Machine-learning estimates, not calculations

| Formula | Functional | Remark | Interfacial work of separation [J/m²] |
|---|---|---|---|
| Ba$_{2}$TiSi$_{2}$O$_{8}$(100) [P4bm]/BaCO$_{3}$(100) [Pnma] | surrogate r²SCAN+rVV10 | - | 1.08 |
| TiSi$_{2}$(010) [Cmcm]/Nb$_{3}$B$_{2}$(100) [P4/mbm] | surrogate r²SCAN+rVV10 | - | 4.17 |
| Fe$_{3}$Al(100) [Fm$\bar{3}$m]/MgO(100) [Fm$\bar{3}$m] | surrogate r²SCAN+rVV10 | this method failed a lab check: work of separation | 1.82 |
| RuAl(110)/MgF$_{2}$(101) stack | surrogate r²SCAN+rVV10 | this method failed a lab check: a work of adhesion's change between two substrates | 0.63 |
| Bi(01$\bar{1}$2) [R$\bar{3}$m]/ZrSe$_{2}$(0001) [P$\bar{3}$m1] | surrogate r²SCAN+rVV10 | this method failed a lab check: work of separation | 0.33 |
| CsPbCl$_{3}$(100) [Pm$\bar{3}$m]/PrOI(001) [P4/nmm] | surrogate r²SCAN+rVV10 | - | 0.23 |
| YSi(001) [Cmcm]/Si(100) [Fd$\bar{3}$m] | surrogate r²SCAN+rVV10 | this method failed a lab check: work of separation | 1.96 |
| Ba$_{2}$HfS$_{4}$(001) [I4/mmm]/SrIn$_{2}$P$_{2}$(0001) [P6$_{3}$/mmc] | surrogate r²SCAN+rVV10 | - | 0.88 |
| ZrIr$_{3}$(110) [Pm$\bar{3}$m]/AgAuF$_{4}$(110) [I4/mcm] | surrogate r²SCAN+rVV10 | this method failed a lab check: work of separation | 3.84 |
| F-43m ZnTe(111)B on F-43m InP(111)B | surrogate r²SCAN+rVV10 | - | 0.84 |
| MgAu(111) [Pm$\bar{3}$m]/Ba$_{2}$NF(01$\bar{1}$2) [R$\bar{3}$m] | surrogate r²SCAN+rVV10 | this method failed a lab check: work of separation | 0.72 |
| Cu$_{3}$NbS$_{4}$(100) [P$\bar{4}$3m]/Ca$_{2}$Ta$_{2}$O$_{7}$(100) [Fd$\bar{3}$m] | surrogate r²SCAN+rVV10 | - | 1.01 |
| NdMg$_{2}$(100) [Fd$\bar{3}$m]/Nb(110) [Im$\bar{3}$m] | surrogate r²SCAN+rVV10 | - | 2.59 |
| ZnSb(010) [Pbca]/LaOCl(001) [P4/nmm] | surrogate r²SCAN+rVV10 | - | 0.18 |
| LiPd(10$\bar{1}$1) [P$\bar{6}$m2]/Ta$_{2}$C(10$\bar{1}$0) [P$\bar{3}$m1] | surrogate r²SCAN+rVV10 | - | 3.59 |
| F-43m CdTe(100) on I41/a HfGeO4(001) | surrogate r²SCAN+rVV10 | - | 0.41 |
| P63/mmc Cd(0001) on Fm-3m HoAs(100) | surrogate r²SCAN+rVV10 | - | 0.91 |
| P6/mmm TiB2(0001) on I-42d CuAlTe2(103) | surrogate r²SCAN+rVV10 | this method failed a lab check: work of separation | 2.9 |
| Ir(001) on YOF(0001) (rhombohedral oxyfluoride structure) | surrogate r²SCAN+rVV10 | this method failed a lab check: a work of adhesion's change between two substrates | 0.56 |
| In(001) [I4/mmm]/RbAlF$_{4}$(111) [P4/mbm] | surrogate r²SCAN+rVV10 | this method failed a lab check: work of separation | 0.28 |
| Cu$_{3}$Au(100) [Pm$\bar{3}$m]/NbIr(100) [P4/mmm] | surrogate r²SCAN+rVV10 | - | 3.82 |
| Pb(100) [Fm$\bar{3}$m]/Pt$_{3}$Te$_{4}$(0001) [R$\bar{3}$m] | surrogate r²SCAN+rVV10 | - | 0.68 |
| P-6m2 NbN(10-12) on F-43m InSb(100) | surrogate r²SCAN+rVV10 | this method failed a lab check: work of separation | 2.41 |
| Pm-3n Nb3Au(111) on P-3m1 CaCd2Sb2(0001) | surrogate r²SCAN+rVV10 | this method failed a lab check: work of separation | 2.12 |